To the reader: each result here is what a machine-learned model estimates the named functional would give, not a calculation or measurement. Some random noise has been added.

The value we adopt for the ML-predicted r²SCAN minimum segregation energy (interface minus semiconductor interior, at the most favourable site) of the Fe interstitial at an interface site in the a-CaO/Si(100) stack (remark: an idealized interface; a learned potential made the glass) is -0.3 eV.
Property: bulk-to-interface segregation energy; system: an extra Ru atom between lattice sites sitting between the HfSn film and the Ge(100) surface (remark: an idealized interface); ML-predicted r²SCAN value: -3.03 eV.
In the case of one W atom in an interstitial position at the interface that Si(110) forms with CaGe (remark: an idealized interface), the bulk-to-interface segregation energy from ML-predicted r²SCAN is about -1.7 eV.
For one C atom in place of a host Si atom at the Si(110) face beneath a layer of PdSi (remark: an idealized interface), the ML-predicted r²SCAN interface segregation energy (referenced to the dopant inside the semiconductor, negative if the best interface site attracts it) is -0.5 eV.
Method: ML-predicted r²SCAN; property: interfacial segregation energy (energy at the preferred interface site, taking the semiconductor interior as zero); structure: one B atom in place of a host Si atom located at the Si(110)/Rh2Sb (relaxed from COD 7222905) boundary (remark: an idealized interface); value: -0.6 eV.
Based on ML-predicted r²SCAN, the solute segregation energy (energy with the dopant at its preferred interface site less that with it in the semiconductor) for an interface between Ag3Sb and Si(111) containing the Ta_i defect (remark: an idealized interface) is estimated at -1.96 eV.
In ML-predicted r²SCAN, the segregation energy per dopant atom associated with a single vanadium interstitial sitting between the MoN film and the Si(110) surface (remark: an idealized interface) is about -1.9 eV.
For reference, the ML-predicted r²SCAN interface segregation energy for a substitutional Al atom at the interface that SiGe(110) forms with Nb3Ga2 (remark: an idealized interface) is -0.89 eV.
Within ML-predicted r²SCAN, the dopant segregation energy (positive if the dopant prefers the semiconductor interior to every interface site) for one Na atom in an interstitial position at the Pt5Ga3/Si(100) interface (remark: an idealized interface) comes to about -2.2 eV.
Checked the ML-predicted r²SCAN dopant segregation energy (positive if the dopant prefers the semiconductor interior to every interface site) for one Al atom in an interstitial position at the interface of Si(110) with an overlayer of SrSi (relaxed from COD 1538529) (remark: an idealized interface) and got -2.6 eV.
What does ML-predicted r²SCAN give for the segregation energy of the Zr_i defect at the junction of Gd5Si3 (relaxed from COD 1533596) and Ge(111) (remark: an idealized interface)? -3.85 eV.
The ML-predicted r²SCAN data give the interfacial dopant segregation energy for the Na_i defect at the interface of Si(110) with an overlayer of Mo3Ga (relaxed from COD 4003990) (remark: an idealized interface) as -1.1 eV.
For the Bi-on-Ge substitution in the interfacial region of Y2Au (relaxed from COD 2018284)/Ge(100) (remark: an idealized interface), the solute segregation energy (energy with the dopant at its preferred interface site less that with it in the semiconductor) at the ML-predicted r²SCAN level of theory is about -1.5 eV.
The ML-predicted r²SCAN data give the interfacial dopant segregation energy for Sc3Si5 on SiGe(110) with interstitial Fe at the interface (remark: an idealized interface) as -3.23 eV.
